# Learned estimates of DFT results for possibly hypothetical materials (not calculations)

tetragonal Sr2In4Bi2S13 (P4/mnc) by ML-r²SCAN+rVV10 -> m_h 2.36 m0